Surrogate-model predictions for materials that may not exist (not calculations).

When K3RbScFe11Cu8O24 (space group No. 11) is calculated with ML-HSE06 hybrid DFT, the estimated band gap is 1.89 eV.

When BaSrCa2Si2 (space group Pnma) is calculated with ML-r2SCAN meta-GGA, the shear modulus is 21.6 GPa.